Estimates for ideal, clean interfaces

ML-estimated r2SCAN+rVV10 run on Cu6Sn5(100) grown on NaBr(110) (remark: this method failed a lab check: work of separation) finished: W_sep = 0.4 J m⁻²
ML-estimated r2SCAN+rVV10 run on Sr2NI(0001) grown on BaZrO3(100) finished: W_sep = 0.2 J m⁻²